Within ML-DFT-HSE06, F replacing O (F_O) in barium tungstate (BaWO₄) (space group I4₁/a, tetragonal) (remark: further charges may be stable) is found to have an ε(0/-1) − Ev of 5.39 eV.